None of the values below was calculated or measured; each is a machine-learned estimate of what the named method would yield. Some random noise has been added.

Within surrogate r2SCAN, the dopant segregation energy (positive if the dopant prefers the semiconductor interior to every interface site) for an extra Ni atom between lattice sites at the interface of amorphous Al2Mg2O5 on Si(001) (remark: an idealized interface; a learned potential made the glass) comes to -0.16 eV.
The short answer is that the surrogate r2SCAN interfacial segregation energy for one vanadium atom in an interstitial position at the buried interface of Ca-covered Si(001) (remark: an idealized interface) is -1.67 eV.
Using surrogate r2SCAN, we find that the dopant segregation energy (best interface site relative to the semiconductor interior, negative if the interface is preferred) for substitutional Se located at the SiGe(110)/IrGa boundary (remark: an idealized interface) is about -1.7 eV.
Next is the O interstitial located at the Si(001)/amorphous Y0.8Al0.2O1.5 boundary (remark: an idealized interface; a learned potential made the glass), where surrogate r2SCAN puts the minimum segregation energy (interface minus semiconductor interior, at the most favourable site) at -1.86 eV.
For the best-site segregation energy (interface minus semiconductor interior) for interstitial H at the interface of Ga on SiGe(001) (remark: an idealized interface), the surrogate r2SCAN value is -0.7 eV.
Surrogate r2SCAN | the Bi/Ge(001) heterointerface hosting one Sn atom in place of a host Ge atom (remark: an idealized interface) | bulk-to-interface segregation energy | 0.0 eV
Surrogate r2SCAN puts the bulk-to-interface transfer energy (dopant energy at the best interface site minus that in the semiconductor) for S on the Si sublattice at the interface of Si(110) with an overlayer of Yb (remark: an idealized interface) at -2.8 eV.
